Learned estimates of DFT results for possibly hypothetical materials (not simulated directly)

Compound  Space group  Case  Method  Remark  Result
Ba5 Ca2  P4/nmm, tetragonal  -  ML-r²SCAN  -  shear modulus G 6.2 GPa
film of tetragonal PaAs2(001) on hexagonal BN(0001)  -  -  ML-r2SCAN+rVV10 with HSE06 band edges  this method failed a lab check  n-SBH 3.40 eV
C1 Mg1 N2  P63/mmc, hexagonal  oxygen-for-nitrogen substitution  ML-HSE  further charges may be stable  ε(0/−) − E_v 3.33 eV
SrZn2S3  Cc  Zn on S's site, in the growth that favours it most  ML-r2SCAN with HSE06 band edges  further charges may be stable  ΔH_f (E_F = E_VBM + E_g/2) 2.13 eV
CaSr3Sn2  Pmc21  -  ML-r²SCAN  -  static dielectric constant ε_0 23.8
B2 Mg1 Os1  Pnma, orthorhombic  (201) face  ML-r²SCAN  -  WF 4.33 eV
monolayer h-BN on ZrC(100)  -  -  ML-r2SCAN+rVV10  -  unrelaxed W_sep 0.36 J/m²
amorphous germanium-arsenic-selenium (32 at.% Ge, 40 at.% As and 28 at.% Se)  -  -  ML-r²SCAN  a learned potential made the glass  low-frequency dielectric constant 16.6